Rough figures, taken from calculations and perturbed at random

1. HfZrO4 (space group Pc, monoclinic), (Al(Zr) + Ta(Hf)) complex, ordered alloy phase: approximate HSE06 (remark: the host may rearrange around Al_Zr–Ta_Hf(+2); the host may rearrange around Al_Zr(+1)) binding energy (Al(Zr)⁺ + Ta(Hf)⁺ -> (Al(Zr)–Ta(Hf))²⁺, energy released on pairing) -0.02 eV